C59Ti36H5 glass (3.092 g/cm3) by ML-r²SCAN+rVV10 (remark: a learned potential made the glass) → tensile modulus 428 GPa
Zr0.5Al0.22La0.16Hf0.12O1.081N0.486 glass by ML-r²SCAN+rVV10 (remark: a learned potential made the glass) → tensile modulus 132 GPa